# Properties predicted by machine learning for known or invented materials

| Formula | Space group | Case | Method | Remark | Result |
|---|---|---|---|---|---|
| film of B₆As(011̄2) [R3̄m] on LiCl(100) [Fm3̄m] | - | - | ML-r2SCAN+rVV10 with HSE06 band edges | - | valence band offset (film relative to the substrate) 2.71 eV |
| Zr(0001)/Al-terminated V₂AlC(0001) interface | - | - | ML-r2SCAN+rVV10 | this method failed a lab check | ideal work of separation 3.62 J m⁻² |
| monolayer WSi2N4 on Td-MoTe2 | - | - | ML-r2SCAN+rVV10 with HSE06 band edges | this method failed a lab check | n-SBH 1.68 eV |
| Ta₂HgGa | P4/mmm, #123 | - | ML-r2SCAN | - | rigidity modulus 58 GPa |
| Co₃SnTe₅ | P1, #1 | - | ML-r2SCAN+rVV10 | - | predicted bandgap 0.00 eV |
| AlGa₃BN₅ | P4̄3m, #215 | - | ML-r2SCAN, quasi-harmonic to first order | - | mean linear thermal expansion coefficient at 300 K from r2SCAN 3.7 ppm/°C |
| K₂PtCl₄F₂ | Cmmm, #65 | - | ML-HSE06 | - | high-frequency dielectric constant 2.82 |
| Cs₃PaTe₈ | I4̄2m, #121 | - | ML-r2SCAN+rVV10 | - | predicted bandgap 1.00 eV |
| TlBiF2 | Pnma | (011) surface | ML-r2SCAN | - | ionization potential (IP) 4.61 eV |
| ZnS | F-43m | S on Zn's site | ML-r2SCAN with HSE06 band edges | further charges may be stable | (0/-1) level relative to the valence band maximum 2.03 eV |
| Cs₂PtF₆ | Fm3̄m, #225 | - | ML-r2SCAN | - | valence-band hole effective mass 20.7 m_e |
| film of CdCl₂(0001) [R3̄m] on Si(111) [Fd3̄m], coincidence cell 4 | - | - | ML-r2SCAN+rVV10 with HSE06 band edges | - | valence band offset (film relative to the substrate) -3.56 eV |
| Pnma GeS(100) on Fd-3m Ge(100), fit 2 | - | - | ML-r2SCAN+rVV10 with HSE06 band edges | - | valence band offset (film relative to the substrate) -0.97 eV |
| Hf₂SnSiO₈ | I4̄, #82 | - | ML-HSE06 | - | static dielectric constant ε0 19.4 |
| Sr2HfCrGe2N2 | P63/mmc | - | ML-r2SCAN | - | bulk modulus K 90 GPa |
| K₂BaCdP₂ | Pmc2₁, #26 | Cd vacancy defect | ML-HSE06 | further charges may be stable | (+1/0) level relative to the valence band maximum 0.34 eV |
| K₂PdS | P6₃/mmc, #194 | (101̄0) surface plane | ML-r2SCAN | - | γ_surf 0.26 J m⁻² |
| InAs₁₋ₓPₓ (x = 0.625)/AlAs₁₋ₓSbₓ (x = 0.5) heterojunction, strained to InP (001) | - | - | ML-HSE06 with spin–orbit coupling | this method failed a lab check | conduction band offset (second layer relative to the first layer) 0.78 eV |
| amorphous Al65Ta21Ba14 oxide | - | - | ML-r2SCAN+rVV10 | a learned potential made the glass | energy of formation -3.21 eV atom⁻¹ |
| Fe₇Ga(PO₄)₈ | P1, #1 | (001) surface plane | ML-r2SCAN+U | - | γ_surf 0.61 J m⁻² |
| Ac2ScSi9Rh3 | C2 | (20-1) surface | ML-r2SCAN | - | electron work function 3.97 eV |
| YRh₂MoZr₄ | P3m1, #156 | - | ML-r2SCAN | - | predicted bandgap 0.00 eV |
| film of SiC(111)B [F4̄3m] on Si₃N₄(101̄0) [P6₃/m] | - | - | ML-r2SCAN+rVV10 with HSE06 band edges | - | valence band offset (film relative to the substrate) 0.82 eV |
| Th3C4Sb | I-42m | neutral Sb vacancy, Sb-rich | ML-r2SCAN | - | formation energy E_f 1.78 eV |